cubic Mn2CrSb3Se8 (space group F-43m, No. 216) was studied in ML-r2SCAN, where its orientation-averaged linear expansion coefficient α(300 K) equals 10 10⁻⁶/K.

Within ML-r2SCAN, quasi-harmonic to first order, SrSnSe3 (space group Pm-3m) is found to have an average linear CTE at room temperature (r2SCAN) of 18 10⁻⁶/K.

monoclinic niobia (space group C2/c, No. 15) was studied in ML-r2SCAN, where its orientation-averaged linear expansion coefficient α(300 K) equals 4 10⁻⁶/K.

Within ML-r2SCAN, quasi-harmonic to first order, trigonal CaScHfN3 (space group P3_112, No. 151) is found to have an average linear CTE at room temperature (r2SCAN) of 9 10⁻⁶/K.